Learned estimates of DFT results for materials that may not exist

According to ML-r2SCAN, Ni8PSe7 in R3m has a Young's modulus of elasticity of 90 GPa. At the ML-r2SCAN level, Co$_2$Mg$_2$H in P4/mmm, tetragonal shows a cohesion energy of 3.0 eV/atom. According to ML-r2SCAN, IrInPbO$_6$ in P$\bar{3}$1c, trigonal has a vibrational zero-point energy of 60 meV atom⁻¹. At the ML-r²SCAN+U level, V$_2$MnCaO$_4$ in R$\bar{3}$m, rhombohedral shows an energetic preference for ferromagnetism over the lowest-lying alternative ordering of -173 meV per magnetic atom. At the ML-r2SCAN level, BeCaRb$_2$Cl$_6$ in Fm$\bar{3}$m, cubic shows a total magnetic moment per atom of 0.00 μB/atom. According to ML-r2SCAN, Sn$_4$Cu$_3$MgBa$_2$ in P$\bar{4}$m2, tetragonal has a ρλ product along the best axis of 14 ×10⁻¹⁶ Ω m². According to ML-r²SCAN+rVV10, Mg2Al2S5 in P-3m1 (at 300 K) has a median relaxation time τ of the heat carriers of 10 ps. At the ML-r2SCAN level, Al$_3$RhSr in P4/nmm, tetragonal shows an imaginary relative permittivity (2nk) at 633 nm of 20. At the ML-r2SCAN level, NaInSe$_2$O$_6$ in Pnma, orthorhombic shows a hole eff. mass (c direction) of 6 m_e. At the ML-r2SCAN level, SnAg$_2$Te in P$\bar{6}$m2, hexagonal shows a Poisson's ratio (μ) of 0.40. According to ML-r²SCAN shifted to the HSE06 gap, RbCdCO$_3$F in P$\bar{6}$c2, hexagonal has a predicted blueshift of the absorption onset from the bandgap of 1.26 eV. At the ML-r²SCAN+rVV10 level, bismuth(0001) on Ti-terminated pentatitanium trisilicide (0001) (remark: this method failed a lab check) shows an interfacial work of adhesion (bounded above by 2γ of the metal) of 0.6 J/m². According to ML-r2SCAN, Rb2Li4GeAs2WO13 in Pmn21 has a Debye temperature from the mean lattice vibrational frequency of 744 K. According to ML-r2SCAN, GaAu$_4$Sc$_5$ in P4/mmm, tetragonal has an imaginary dielectric function ε$_2$ (interband only) at 0.5 eV of 68. At the ML-r2SCAN level, Ba4PtF in Cmcm shows a R(450 nm) of 24 %. At the ML-r2SCAN level, GaHf$_2$H$_2$ in I4/mmm, tetragonal shows an imaginary dielectric function ε$_2$ (interband only) at 2 eV of 18. According to ML-r²SCAN+U, MnSrCaO$_4$ in I4mm, tetragonal (at a temperature of 300 K) has a Γ$_{4ph}$ as a percentage of Γ$_{total}$ for heat-carrying phonons of 13. According to ML-r²SCAN shifted to the HSE06 gap, In$_4$Lu$_2$O$_9$ in C2, monoclinic has a direct optical absorption onset E$_{onset}$ at 1 μm⁻¹ of 3.5 eV. At the ML-r2SCAN level, Gd$_{12}$Ta$_8$Bi$_8$KBr$_8$ in P$\bar{3}$m1, trigonal shows a DOS at E$_F$ of 0.35 per eV per atom. According to ML-HSE06, NdCe$_2$K$_3$S$_6$ in C2/m, monoclinic (remark: 4f levels left out) has a predicted direct band gap of 2.9 eV. According to ML-r2SCAN, W$_4$NiCoTiTa$_5$ in Cm, monoclinic has a c$_V$(298 K) of 0.16 J/g·K. According to ML-r2SCAN, BiSrO$_2$Cl in Cmcm, orthorhombic has an effective mass of the electron polaron of 1.9 m_e. At the ML-r²SCAN+U level, TaMnSr$_2$O$_6$ in C2/m, monoclinic shows a spacing between the uppermost valence band and the next one of like spin of 1.14 eV. At the ML-r²SCAN+rVV10 with HSE06 band edges level, a film of hexagonal yttrium disilicide (10$\bar{1}$0) on cubic aluminum antimonide (110) (remark: this method failed a lab check) shows a Schottky barrier Φ$_p$ of 0.6 eV.